# Estimates from a network trained on simulations for known or invented materials

crystal  space group  theory  compression modulus [GPa]
Ni₂InTaO₆  R3, rhombohedral  ML-r2SCAN+U  191
LaO(NO₃)  Amm2, orthorhombic  ML-DFT-r2SCAN  59
Y₂Er₂Si₅Ir₄Rh  P1, triclinic  ML-DFT-r2SCAN  158
Zr₅Zn₆Pd₄Rh₃Au₂  P3̄m1, trigonal  ML-DFT-r2SCAN  154
BaZn4Te4S  P213  ML-r2SCAN+rVV10  44.8
CaAlRhP2  I-4m2  ML-DFT-r2SCAN  103
HfTh₂C₃  Immm, orthorhombic  ML-DFT-PBEsol  172
SrAcC₄  P2/c, monoclinic  ML-DFT-r2SCAN  68
Zr₇MoN₈  Fm3̄m, cubic  ML-r2SCAN+rVV10  275
Ta₂CrGa₅  P4/mmm, tetragonal  ML-DFT-PBEsol  157
Y3Ni6Zn5  Immm  ML-DFT-r2SCAN  114
Sr2AuRh4Pb3  P-4m2  ML-DFT-r2SCAN  94
RbAlTe  Cmcm, orthorhombic  ML-DFT-r2SCAN  17.1
Li₃NiIn  R3m, rhombohedral  ML-DFT-r2SCAN  42.5
MnAlAu20  P21/c  ML-DFT-r2SCAN  147
La₂CuZn₃  Fmmm, orthorhombic  ML-DFT-r2SCAN  60
BaAu₃Al  Immm, orthorhombic  ML-DFT-r2SCAN  72
Mn2NbGa  Fm-3m  ML-DFT-r2SCAN  110
Mg₁₂ZnCu₂Rh₃  P4/mmm, tetragonal  ML-DFT-r2SCAN  66
Ta₄CRu  Pma2, orthorhombic  ML-DFT-r2SCAN  258
WCu₃As₄  P6₃/mmc, hexagonal  ML-DFT-r2SCAN  121
Sr4Ca8Mg  C2/m  ML-DFT-r2SCAN  15.5
Lu₁₂Ta₃TcO₂₈  C2, monoclinic  ML-DFT-r2SCAN  170
Ti₁₅Al₁₀Si₈S₁₂  R3, rhombohedral  ML-DFT-r2SCAN  117